These calculated values have been blurred a little, so none is exact.

Note that the approximate HSE06 binding energy (positive if they attract) (C_Si(0) + C_Si(0) + h⁺ → C_Si–C_Si(+1)) for the C(Si)–C(Si) pair in beta-SiC is 0.48 eV.
Approximate HSE06 | the V(O)–Si(Hf) pair in monoclinic HfO₂ (P2₁/c, no. 14) (remark: some electrons of Si_Hf(-2) may be the host's own) | binding energy (positive if they attract) (Si_Hf(-2) + v_O(0) → Si_Hf–v_O(-2)) | about 0.66 eV
The binding energy (positive if they attract) (N_O(+4) + Ti_Zr(0) → N_O–Ti_Zr(+4)) for the Ti(Zr)–N(O) pair in monoclinic ZrO₂, according to approximate PBE0, is 0.43 eV.
With the approximate r2SCAN functional, the binding energy (positive if they attract) (Pt_Si(0) + Te_Si(+1) → Pt_Si–Te_Si(+1)) for the Te(Si)–Pt(Si) pair in diamond cubic Si works out to 0.75 eV.
For the binding energy (positive if they attract) (Fermi level at mid-gap) of the Si(Hf)–La(Zr) pair in ordered Hf₀.₅Zr₀.₅O₂ (Pc, no. 7, long-range-ordered alloy), approximate HSE06 yields about 0.82 eV.
If approximate r2SCAN is used for the V(O)–F(O) pair in HfO₂ (Pca2₁, no. 29), the resulting binding energy (positive if they attract) (F_O(+1) + v_O(+2) → F_O–v_O(+3)) is -0.43 eV.
The binding energy (positive if they attract) (Fermi level at the host's own trapped hole's level) for the Si(Hf)–Lu(Hf) pair in baddeleyite-type HfO₂ (remark: the host may rearrange around Lu_Hf–Si_Hf(+1)), according to approximate HSE06, is -0.07 eV.
The approximate PBE0 prediction for the binding energy (positive if they attract) (N_O(-1) + Ti_Hf(-1) → N_O–Ti_Hf(-2)) of the Ti(Hf)–N(O) pair in ordered Hf₀.₅Zr₀.₅O₂ (Pc, no. 7, long-range-ordered alloy) is -0.26 eV.
Using approximate r2SCAN, we find that the binding energy (positive if they attract) (Sr_Hf(0) + v_O(+2) → Sr_Hf–v_O(+2)) for the V(O)–Sr(Hf) pair in monoclinic HfO₂ (remark: the host may rearrange around Sr_Hf–v_O(+2); a lower state of Sr_Hf–v_O(+2) may be missing; the host may rearrange around Sr_Hf(0)) is 1.12 eV.
Approximate HSE06 | the Hᵢ–V(N) pair in h-BN (P6₃/mmc, no. 194) | binding energy (positive if they attract) (Fermi level at the conduction band's bottom) | 0.98 eV
The binding energy (positive if they attract) (v_N(+1) + H_i(+1) → v_N–H_i(+2)) for the Hᵢ–V(N) pair in β-Si₃N₄ (P6₃/m, no. 176), according to approximate r2SCAN, is about 0.5 eV.
Using approximate HSE06, we find that the binding energy (positive if they attract) (Fermi level at the valence band's top) for the Hᵢ–Al(Ga) pair in InGaZnO₄ (P2/m, no. 10, long-range-ordered alloy) is 0.02 eV.
As for N on O's site next to interstitial H in wurtzite ZnO (P63mc), the binding energy (positive if they attract) (N_O(0) + H_i(+1) → N_O–H_i(+1)) with approximate r2SCAN comes out at 0.8 eV.
Note that the approximate PBE0 binding energy (positive if they attract) (Al_Si(-1) + H_i(-1) → Al_Si–H_i(-2)) for the Hᵢ–Al(Si) pair in HfSiO₄ (I4₁/amd, no. 141) is about -0.46 eV.
Density functional theory with approximate PBE0 puts the binding energy (positive if they attract) (Al_La(0) + Ge_La(+1) → Al_La–Ge_La(+1)) for the Ge(La)–Al(La) pair in hexagonal La₂O₃ at about 0.10 eV.
